Estimates, from a fitted model

For each compound: ML-estimated band gap [eV]; ML-estimated bulk modulus B [GPa]
CsPb0.9Sn0.1I3 (Pnma) = 1.67, 12.7
CrPtO4 = 0.75, 259
Y3Tm2N5 = 1.75, 178
PrYO3 = 5.32, 149
NaFe(SeO3)2 = 2.57, 43.5
ZnAl1.3Fe0.7O4 = 2.58, 186
Ca5Cd2SiP6 = 1.72, 57
K0.02Rb0.98I = 5.88, 11.3